Surrogate-model predictions

{"formula": "TiO2", "case": "Ba interstitial [+2], rutile", "xc": "estimated r2SCAN", "energy barrier for diffusion (excluding formation) [eV]": 1.59}
{"formula": "3C-SiC", "case": "vacancy-mediated In_C (V_C partner) in the +1 charge state", "xc": "surrogate r2SCAN", "migration barrier [eV]": 6.93}
{"formula": "zinc-blende InP", "case": "extra N atom between lattice sites paired with Mn occupying one In site at nearest-neighbour distance", "xc": "estimated HSE06", "remark": "shallow levels aren't counted", "E_C − ε(+1/0) [eV]": 1.09}
{"formula": "monoclinic HfO2", "case": "W on Hf's site next to interstitial K", "xc": "ML-predicted HSE06", "binding energy of the pair in charge state -3 [eV]": 1.29}